Estimates from a network trained on simulations for materials that may not exist

an ML model of the study of a defect (r²SCAN+rVV10, against HSE06's band edges) run on Ag2CdSnTe3S (Cm, #8), H_i center (remark: further charges may be stable) finished: defect formation energy at mid-gap under the most favorable growth conditions = 1.34 eV